ML estimates for known or invented materials (not simulated directly)

At the ML-r2SCAN meta-GGA level, the (110) surface of Co3Ni24Ge5 (space group Pm-3m) shows a r2SCAN-calculated adsorption energy E$_{ads}$ for CO of -2.16 eV.